Estimated by a model fitted to DFT

| crystal | theory | work of separation W_sep [J/m2] |
|---|---|---|
| film of Co2Al9(011) on hafnium(10-11) | ML-predicted r2SCAN+rVV10 | 3.72 |